Estimates, from a fitted model

# ML-estimated thermal conductivity [W/(m K)]; ML-estimated melting point [kelvins]; ML-estimated volume per atom [Å³ per atom]; ML-estimated formation enthalpy [eV/atom]; ML-estimated thermal expansion coefficient [×10⁻⁶ K⁻¹]
Rb2PtS15 is 1.04 567 25.9 -0.36 29.6
NiGeZr is 6.7 1888 15.57 -0.84 10.0
Sr3ZrRu2O9 is 2.25 1956 12.74 -2.60 8.8
Sc0.95Yb1.05Si2O7 is 4.82 2175 12.06 -3.51 4.0
Cd1.98Os0.02Si (Fm-3m) is 7.5 862 21.6 0.04 16.8
Dy3SbO7 is 1.73 2341 13.15 -3.29 8.5
GdMnSb is 3.56 1631 23.0 -0.77 16.0
Hg(GaTe2)2 is 1.26 998 31.0 -0.38 9.7
Sr2Cu6As5 is 25.1 1238 17.81 -0.44 19.0
GePbSe2 is 0.69 918 26.1 -0.41 13.2
KNiSn is 15.1 949 29.5 -0.23 26.4
Ca4Pm2Sc2Cl2O9 is 3.01 2129 15.36 -3.55 10.9
Rb3In3Ga16As20 is 2.91 1304 24.4 -0.42 10.0
LaAsS2O is 1.55 1177 21.1 -1.85 14.1
BeAl1.98Cr0.02O4 is 28.6 2227 8.17 -3.42 7.3
AgS2Tm is 1.12 1477 21.9 -1.52 11.7
Fe4Hf12Nd is 3.88 1645 20.1 -0.16 9.1
PbFeO2I (I4/mmm) is 1.93 1153 20.5 -1.22 15.6
Be3LuBO6 is 5.6 1870 9.03 -3.20 7.1
TlBiAs2 is 5.5 625 26.8 -0.04 14.3
NaAg2Sb is 8.6 901 21.6 -0.20 30.4
Cr0.95V0.05IrSe is 2.37 1509 16.07 -0.39 10.3
TeSe2 is 1.59 628 28.2 -0.03 27.3
Eu2Zr2S7 is 1.33 1633 22.0 -1.99 9.9
NaCdSb is 1.12 933 27.0 -0.38 29.5
Zn3Si2O7 is 6.0 1665 12.27 -2.52 3.5
BeCdH4NCl5 is 0.89 522 17.19 -1.08 25.6
BaCa2Bi2 is 2.23 1544 39.2 -1.06 15.5
S(ClO)2 is 1.57 233 21.4 -0.84 36.6
Ca2.85Sr0.03Fe0.09Mn0.03Al2Si3O12 is 6.7 1921 10.42 -3.40 6.6
Al5Bi3O12 is 5.4 1682 12.01 -2.58 8.2
NaI0.9Cl0.1 is 1.18 911 33.0 -1.54 45.5